None of the values below was calculated or measured; each is a machine-learned estimate of what the named method would yield. Some random noise has been added.

In surrogate r²SCAN+rVV10, the interfacial work of separation (both surfaces relaxed, impurity retained by the one that binds it more strongly) associated with Pb (111)/Hf-ended HfB$_{2}$ (0001) (aluminium diboride structure) with boron at an areal density of 9.2 nm^-2 between film and substrate (remark: this method has passed no lab check, and failed one on pairs that react) is about 2.0 J/m2.
With exchange and correlation described by surrogate HSE06, the complex binding energy for neutral defects (positive if bound) for the Cu-Na pair (Cu$_{\mathrm{Si}}$–Na$_{\mathrm{Ge}}$) in zinc blende Si$_{0.5}$Ge$_{0.5}$ (ordered alloy) is about 1.9 eV.
At the surrogate HSE06 level, the association energy (neutral defects, positive if bound) for Mg on Si's site next to N on O's site in α-quartz SiO2 (P3221) is 1.8 eV.
For a single Mg3AsV defect in diamond-cubic germanium (Fd-3m), the surrogate HSE06 total binding energy (fully separated minus clustered, neutral charge states throughout) is about 4.58 eV.
This section concerns an interface holding a sheet density of 1.2e15 boron atoms per cm² between In (101) and HfN (001) (rock salt structure) (remark: this method has passed no lab check, and failed one on pairs that react), whose work of adhesion (energy per area to part the interface into relaxed surfaces, leaving the impurity where the energy is lower) in surrogate r²SCAN+rVV10 is about 2.28 J/m2.
At the surrogate r²SCAN level, the dopant segregation energy for an extra scandium atom between lattice sites at the interface of Si (111) with an overlayer of Ga (α-gallium) (remark: an idealized interface) is about -2.1 eV.
Based on surrogate HSE06, the complex binding energy (positive means attraction) for neutral pair from neutral constituents for Te on O's site next to interstitial Li in cubic Sc2O3 (Ia-3) is estimated at 0.0 eV.
Turning to an interface holding a sheet density of 3.4e14 hydrogen atoms per cm² between Nb (110) and ZrO$_{2}$ (210) (polar orthorhombic hafnia structure) (remark: this method failed a lab check: a work of adhesion's change between two substrates), the surrogate r²SCAN+rVV10 impurity-modified work of separation amounts to 1.6 J/m2.
The pair binding energy for neutral defects (> 0 is attractive) for a gold–tantalum defect pair (Au_In–Ta_i) in monoclinic InGaZnO4 (indium gallium zinc oxide) (P2/m, alloy with ordered site occupancy), according to surrogate HSE06, is about 4.4 eV.
The value we adopt for the surrogate r²SCAN relaxed work of separation of SrO-ended SrTiO$_{3}$ (001) (cubic perovskite structure) covered first with an amount of zirconium equivalent to 0.42 ML and then with Ag (111) (remark: not checked against measurements) is about 2.10 J/m2.
This section concerns Rh (001)/La$_{2}$O$_{3}$ (0001) (A-type sesquioxide structure) with chlorine at a dose of 1.3e15 cm^-2 between film and substrate (remark: not checked against measurements), whose impurity-modified work of separation in surrogate r²SCAN is 1.1 J/m2.
For a system consisting of Cu (001) on CoSi (110) (FeSi structure) with a sheet density of 7.4e14 chlorine atoms per cm² where the two meet (remark: this method has passed no lab check, and failed one on pairs that react), the surrogate r²SCAN+rVV10 interfacial work of separation (both surfaces relaxed, impurity retained by the one that binds it more strongly) is 0.6 J/m2.
Checked the surrogate r²SCAN segregation energy (energy change on moving the dopant from inside the semiconductor to its most stable interface site) for substitutional germanium on the Si site at the plane of contact between Lu and Si (110) (remark: an idealized interface) and got -0.2 eV.
